Machine-learning estimates, not calculations

estimated HSE gives the complex formed by Hf incorporated on the Al sublattice and Cu incorporated on the Al sublattice in theta-aluminum(III) oxide (remark: shallow levels aren't counted) a (3-/2-) thermodynamic transition level above the valence band edge of 6.53 eV.

ML-HSE gives the complex formed by an interstitial F atom and an interstitial Be atom in 4H-carborundum (remark: shallow levels aren't counted) a (-/+) thermodynamic transition level above the valence band edge of 2.63 eV.